Neural-network predictions (not calculations):

Calculations on Po and S on each other's sites in Li4UPo2S6 in P-1 (charge: 0) with ML-r2SCAN+rVV10 yield an energy to exchange two nearby atoms of 0.90 eV. Calculations on Ag/Te site exchange in AgTe<sub>2</sub> (silver telluride) in Pa-3 (charge: 0) with ML-r2SCAN yield an energy to exchange two nearby atoms of 1.27 eV. With ML-r2SCAN, we obtain for Ta and Fe on each other's sites in Ta2TiFe2B4 in P-1 (charge: 0) an energy to exchange two nearby atoms of 1.28 eV. Calculations on Au/Mn site exchange in Zr-Mn-Nb-Au compound ZrMn<sub>4</sub>NbAu<sub>2</sub> in P4/mmm (charge: 0) with ML-r2SCAN yield an energy to exchange two nearby atoms of 0.09 eV. With ML-r2SCAN, we obtain for Co/Sn site exchange in Co-Ga-Sn compound Co<sub>4</sub>Ga<sub>3</sub>Sn in Im-3m (charge: 0) an energy to exchange two nearby atoms of 1.19 eV. Calculations on Pd/V site exchange in Hf-V-Pd compound Hf<sub>4</sub>VPd in C2/m (charge: 0) with ML-r2SCAN yield an energy to exchange two nearby atoms of 0.35 eV. With ML-r2SCAN, we obtain for Cd/La site exchange in La-Cd compound LaCd<sub>2</sub> in Imma (charge: 0) an energy to exchange two nearby atoms of 1.56 eV. Calculations on Sn and Pd on each other's sites in Y3Mg3PdSn2 in P-62m (charge: 0) with ML-r2SCAN yield an energy to exchange two nearby atoms of 0.96 eV.